Neither calculated nor measured, every value below is a machine-learned model's estimate of what the named method would find. Some random noise has been added.

Based on surrogate HSE06, the interstitial detachment energy (cost of moving the added interstitial far from the cluster, all species neutral) for one Co atom in an interstitial position added to the dopant-decorated vacancy In4V in germanium is estimated at 1.2 eV.
In this work, the binding energy for neutral defects (energy cost of separating the pair) for a vacancy of Si next to Nb on Si's site in zinc-blende SiGe (F-43m, an ordered alloy) at the surrogate HSE06 level is 2.90 eV.
The table lists the surrogate HSE06 interstitial-to-cluster binding energy for a monovacancy with one As substituted in its first shell in α-Ge with an interstitial Cr atom attached (remark: all defects neutral) as 3.3 eV.
What does surrogate HSE06 give for the total binding energy of the vacancy-dopant cluster Sb2Ge2V in diamond cubic Si (Fd-3m) (remark: all defects neutral)? 4.06 eV.
For a vacancy whose nearest neighbours include four As in Ge after capturing one Co atom in an interstitial position (remark: all defects neutral), the interstitial trapping energy at the surrogate HSE06 level of theory is 2.8 eV.
